{"compound": "triclinic Sr2V13Ga13O36", "space_group": "P1, #1", "method": "ML-r2SCAN+U", "effective mass of a hole (m*_h) [m_e]": 14.4}
{"compound": "Cs6GePb10", "space_group": "P4mm", "method": "ML-r2SCAN meta-GGA", "effective mass of a hole (m*_h) [m_e]": 0.55}